A fitted model's guesses for possibly hypothetical materials

| formula | symmetry | functional | result |
|---|---|---|---|
| Lu$_{2}$O$_{6}$S | C2/c, No. 15 | ML-PBEsol+U | static ε$_{r}$ 13.7 |
| Al$_{3}$NiGe | P4/nmm, No. 129 | ML-r2SCAN+rVV10 | formation energy -0.28 eV per atom |